Values estimated by a neural network for possibly hypothetical materials (not calculations):

When triclinic AlCu2InO2Se2 (space group P1, no. 1) is calculated with ML-DFT-r2SCAN, the valence-band Fröhlich constant is 1.4.
We ran ML-DFT-r2SCAN on hexagonal Ca2In6Pd3 (space group P-62m, no. 189) and found that its absorptive part of the interband relative permittivity at 5 eV is 4.5.
We ran ML-DFT-r2SCAN on tetragonal InMnSc2 (space group P4/mmm, no. 123) and found that its product of resistivity and electron mean free path along the most favourable axis is 12 ×10⁻¹⁶ Ω m².
When Pnma TiSi(210) on P63mc ZnO(0001)B, fit 2 is calculated with ML-r²SCAN+rVV10 with HSE06 band edges (remark: this method failed a lab check), the hole barrier height is 2.5 eV.
When triclinic S3Y (space group P1, no. 1) is calculated with ML-r²SCAN+rVV10 and r²SCAN, the energy harvesting figure of merit in the optimum orientation is 0.9 GPa.
When the (110) facet of orthorhombic silicon ditelluride (SiTe2) (space group Cmmm, no. 65) (from the bulk band edges) is calculated with ML-DFT-HSE06, the E_vac − E_CBM is 4.3 eV.
When orthorhombic F4MnRa (space group Cmc2_1, no. 36) is calculated with ML-r²SCAN+U, the separation between the lowest conduction band and the next one of the same spin is 1.5 eV.
We ran ML-OFR2 on rhombohedral B4Cr16Si5 (space group R-3, no. 148) and found that its largest atomic magnetic moment is 0.6 Bohr magnetons.
When orthorhombic Pd3TaTi4 (space group Pmmm, no. 47) is calculated with ML-DFT-r2SCAN, the absorptive part of the interband relative permittivity at 1.25 eV is 38.
When orthorhombic O8Te2Zr (space group Pmn2_1, no. 31) is calculated with ML-DFT-r2SCAN, the bulk modulus divided by modulus of rigidity is 1.9.
We ran ML-DFT-r2SCAN on Ca2Hf4AgSb3 (space group P-4m2) and found that its intensity reflection coefficient at 633 nm is 42 %.
We ran ML-r²SCAN shifted to the HSE06 gap on rhombohedral ErKS2 (space group R-3m, no. 166) and found that its n_⊥c (λ = 589 nm) is 2.3.
We ran ML-r²SCAN with HSE06 band edges on PtCoO2 on AlGaN2(10-10) (remark: this method failed a lab check) and found that its hole barrier height is 1.8 eV.
When hexagonal CsIO6Sn (space group P6_322, no. 182) is calculated with ML-r²SCAN shifted to the HSE06 gap, the long-wavelength index of refraction is 1.7.
We ran ML-DFT-r2SCAN on tetragonal AuGa4Pt3Si2 (space group P-4m2, no. 115) and found that its luminous transmittance of a 10 nm thick film is 35 %.
We ran ML-DFT-r2SCAN on monoclinic CaMgS3Ti (space group P2_1/m, no. 11) and found that its elastic constant C66 is 39 GPa.